formula & space group & case & method & remark & formation energy with the Fermi level at midgap [eV] \\
\hline
IrF3 & R-3c, rhombohedral & H_i, in the growth regime where the defect forms most readily & ML-r²SCAN with HSE06 band edges & further charges may be stable & 2.3 \\
ZrO2 & P-3m1 & Zr vacancy, in the growth that favours it most & ML-r²SCAN+rVV10 with HSE06 band edges & further charges may be stable & 4.0 \\